Estimates for ideal, clean interfaces

monoclinic molybdenum dioxide (10-1)/cubic neodymium hexaboride (111) interface / estimated r²SCAN+rVV10 / work of separation W_sep 1.8 J/m2